These calculated values have been blurred a little, so none is exact

formula & symmetry & system & theory & remark & result \\
\hline
SiC & F-43m & Ge migration by the interstitial mechanism, 3C, charge 0 & approximate DFT (r2SCAN) & - & migration barrier in all three dimensions 1.17 eV \\
cuprite cuprous oxide & Pn$\bar{3}$m & B interstitial migration, q = -1 & approximate DFT (r2SCAN) & The program warned of excitonic_instability at the lowest form or on the highest hop, so an electronic state may not be the lowest; The lowest form's or the saddle's largest moves, in the smaller cell and then in HSE06, add up to over 0.8 Å, so HSE06's value is less sure & migration barrier in all three dimensions 1.85 eV \\
ZnSe & F-43m & Si migration by the vacancy mechanism, zinc-blende, on Zn's site, paired with a vacancy of Zn, charge 0 & approximate DFT (r2SCAN) & - & migration barrier in all three dimensions 2.43 eV \\
rhombohedral lanthanum aluminate & R$\bar{3}$c & Na interstitial migration, q = +1 & approximate hybrid DFT (HSE06) & - & migration barrier in all three dimensions 0.91 eV \\
hcp ruthenium & P6$_3$/mmc & Ge–vacancy pair moving on the Ru sublattice & approximate DFT (r2SCAN) & - & migration barrier in all three dimensions 1.83 eV \\
bulk 2H-molybdenum disulfide & P6$_3$/mmc & Li interstitial migration, q = +1 & approximate hybrid DFT (HSE06) & - & barrier to migration along the (0 0 1) plane 0.28 eV \\
zinc-blende ZnS & F$\bar{4}$3m & Al–vacancy pair moving on the Zn sublattice, q = -1 & approximate DFT (r2SCAN) & - & migration barrier in all three dimensions 1.34 eV \\
Al2O3 & R-3c & F migration by the vacancy mechanism, corundum, on O's site, paired with a vacancy of O, charge +1 & approximate hybrid DFT (HSE06) & At the highest saddle the closed shell isn't the lowest electronic state & migration barrier in all three dimensions 4.83 eV \\
rock-salt titanium nitride & Fm$\bar{3}$m & Ta–vacancy pair moving on the Ti sublattice & approximate DFT (r2SCAN) & - & migration barrier in all three dimensions 4.29 eV \\
monoclinic zirconia & P2$_1$/c & Al–vacancy pair moving on the Zr sublattice, q = -5 & approximate DFT (r2SCAN) & The guest and the vacancy have formal charges of one sign, so they may repel, and be kept together only by the definition & migration barrier height along [0 0 1] 2.3 eV \\
bixbyite indium oxide & Ia$\bar{3}$ & Cu interstitial migration, q = +1 & approximate DFT (r2SCAN) & - & migration barrier in all three dimensions 0.32 eV \\
zinc-blende ZnTe & F$\bar{4}$3m & As–vacancy pair moving on the Te sublattice, q = -1 & approximate DFT (r2SCAN) & - & migration barrier in all three dimensions 2.47 eV \\
zinc-blende indium phosphide & F$\bar{4}$3m & vanadium interstitial migration, q = +3, unpaired electrons: 2 & approximate DFT (r2SCAN) & The program warned of excitonic_instability at the lowest form or on the highest hop, so an electronic state may not be the lowest & migration barrier in all three dimensions 1.15 eV \\
rock-salt magnesium oxide & Fm$\bar{3}$m & Na–vacancy pair moving on the Mg sublattice, q = -3 & approximate hybrid DFT (HSE06) & The guest and the vacancy have formal charges of one sign, so they may repel, and be kept together only by the definition & migration barrier in all three dimensions 1.6 eV \\
polar orthorhombic hafnium oxide & Pca2$_1$ & Na interstitial migration, q = +1 & approximate DFT (r2SCAN) & 2 of the search's elastic bands or relaxations gave no result, which could hide a lower path & migration barrier height along [0 0 1] 2.31 eV \\
zinc-blende gallium antimonide & F$\bar{4}$3m & S interstitial migration, q = 0 & approximate hybrid DFT (HSE06) & The final single points moved r2SCAN's barrier by -0.23 eV, so it depends on the k-points, or on which electronic state a run finds & migration barrier in all three dimensions 0.82 eV \\